Estimates from a network trained on simulations for possibly hypothetical materials (not simulated directly).

When monoclinic Bi7GaV24O72 (No. 5) (evaluated at temperature T = 300 K) is calculated with ML-r²SCAN, the κL (isotopically pure) is 0.9 W/mK.

We ran ML-r²SCAN on RaTi5O11 (P21/c) and found that its directionally averaged lattice thermal conductivity κl at 300 K for a monoisotopic composition (Peierls–Boltzmann equation, r2SCAN) is 2.2 W/mK.

When monoclinic CsAg3S2 (No. 12) (evaluated at temperature T = 300 K) is calculated with ML-r²SCAN, the κL (isotopically pure) is 0.4 W/mK.

We ran ML-r²SCAN+rVV10 on Cs2RbInBi2 (Ibam) and found that its directionally averaged lattice thermal conductivity κl at 300 K for a monoisotopic composition (Peierls–Boltzmann equation, r2SCAN) is 0.5 W/mK.

We ran ML-r²SCAN on rhombohedral Sb2TeS2 (No. 160) (evaluated at temperature T = 300 K) and found that its κL (isotopically pure) is 1.2 W/mK.

When monoclinic AsSe2 (No. 4) is calculated with ML-r²SCAN+rVV10, the directionally averaged lattice thermal conductivity κl at 300 K for a monoisotopic composition (Peierls–Boltzmann equation, r2SCAN) is 1.0 W/mK.

When orthorhombic HgCdSeS (No. 24) (temperature: 300) is calculated with ML-r²SCAN+D4, the directionally averaged lattice thermal conductivity κl at 300 K for a monoisotopic composition (Peierls–Boltzmann equation, r2SCAN) is 0.7 W/mK.

When Y2Ag2SeTe3 (Cm) (at 300 K) is calculated with ML-r²SCAN, the κL (isotopically pure) is 0.9 W/mK.

We ran ML-r²SCAN on Sc3TaO7 (Cmcm) (at 300 K) and found that its κL (isotopically pure) is 2.9 W/mK.

We ran ML-r²SCAN+rVV10 on triclinic Mg2CdS2O (No. 2) (evaluated at temperature T = 300 K) and found that its κL (isotopically pure) is 4 W/mK.

When trigonal Er2O2Se (No. 164) (evaluated at temperature T = 300 K) is calculated with ML-r²SCAN, the κL (isotopically pure) is 16 W/mK.

We ran ML-r²SCAN+rVV10 on Sr5As2S2 (P-4m2) (temperature: 300) and found that its directionally averaged lattice thermal conductivity κl at 300 K for a monoisotopic composition (Peierls–Boltzmann equation, r2SCAN) is 1.8 W/mK.

When monoclinic Cs2InAlSe4 (No. 15) (evaluated at temperature T = 300 K) is calculated with ML-r²SCAN, the κL (isotopically pure) is 0.3 W/mK.

We ran ML-r²SCAN on rhombohedral CaLa3(CO3)4 (No. 155) (evaluated at temperature T = 300 K) and found that its κL (isotopically pure) is 1.3 W/mK.

When monoclinic BaSr3Ga2O6 (No. 5) is calculated with ML-r²SCAN, the directionally averaged lattice thermal conductivity κl at 300 K for a monoisotopic composition (Peierls–Boltzmann equation, r2SCAN) is 1.9 W/mK.

We ran ML-r²SCAN on triclinic Ag8PbCd15Ga8S32 (No. 1) and found that its directionally averaged lattice thermal conductivity κl at 300 K for a monoisotopic composition (Peierls–Boltzmann equation, r2SCAN) is 0.8 W/mK.

When Nd2Zr2O7 (P21/c) (temperature: 300) is calculated with ML-r²SCAN, the directionally averaged lattice thermal conductivity κl at 300 K for a monoisotopic composition (Peierls–Boltzmann equation, r2SCAN) is 1.8 W/mK.

We ran ML-r²SCAN on Ca2FeH6 (Fm-3m) (at 300 K) and found that its κL (isotopically pure) is 24 W/mK.

When tetragonal Na3VS4 (No. 114) is calculated with ML-r²SCAN, the directionally averaged lattice thermal conductivity κl at 300 K for a monoisotopic composition (Peierls–Boltzmann equation, r2SCAN) is 0.6 W/mK.

We ran ML-r²SCAN+rVV10 on monoclinic La18Mo2As5P15 (No. 5) (evaluated at temperature T = 300 K) and found that its κL (isotopically pure) is 4 W/mK.

When rhombohedral CaTiO3 (No. 161) (evaluated at temperature T = 300 K) is calculated with ML-r²SCAN, the κL (isotopically pure) is 6 W/mK.

When hexagonal SrLaMgSbO6 (No. 182) (temperature: 300) is calculated with ML-r²SCAN, the directionally averaged lattice thermal conductivity κl at 300 K for a monoisotopic composition (Peierls–Boltzmann equation, r2SCAN) is 4 W/mK.

When monoclinic SrRh2(SO3)4 (No. 10) (evaluated at temperature T = 300 K) is calculated with ML-r²SCAN, the κL (isotopically pure) is 3 W/mK.

We ran ML-r²SCAN on CuAlGeS4 (P21/c) and found that its directionally averaged lattice thermal conductivity κl at 300 K for a monoisotopic composition (Peierls–Boltzmann equation, r2SCAN) is 6 W/mK.

When NaAc2SbO6 (P21/c) (at 300 K) is calculated with ML-r²SCAN, the κL (isotopically pure) is 2.3 W/mK.

When orthorhombic SnTiO4 (No. 18) is calculated with ML-r²SCAN, the directionally averaged lattice thermal conductivity κl at 300 K for a monoisotopic composition (Peierls–Boltzmann equation, r2SCAN) is 8 W/mK.

We ran ML-r²SCAN+rVV10 on tetragonal AgIn2AsSe2 (No. 119) and found that its directionally averaged lattice thermal conductivity κl at 300 K for a monoisotopic composition (Peierls–Boltzmann equation, r2SCAN) is 1.3 W/mK.

We ran ML-r²SCAN+U on trigonal BaMgCoF6 (No. 163) (evaluated at temperature T = 300 K) and found that its κL (isotopically pure) is 2.5 W/mK.

We ran ML-r²SCAN on CaZn2N2 (P-3m1) and found that its directionally averaged lattice thermal conductivity κl at 300 K for a monoisotopic composition (Peierls–Boltzmann equation, r2SCAN) is 10 W/mK.

When HfMg2Zn3O7 (Cmmm) (at 300 K) is calculated with ML-r²SCAN, the κL (isotopically pure) is 6 W/mK.

We ran ML-r²SCAN on orthorhombic RbBe3GaS5 (No. 20) (temperature: 300) and found that its directionally averaged lattice thermal conductivity κl at 300 K for a monoisotopic composition (Peierls–Boltzmann equation, r2SCAN) is 4 W/mK.

We ran ML-r²SCAN on ZrSi2O6 (C2/c) and found that its directionally averaged lattice thermal conductivity κl at 300 K for a monoisotopic composition (Peierls–Boltzmann equation, r2SCAN) is 9 W/mK.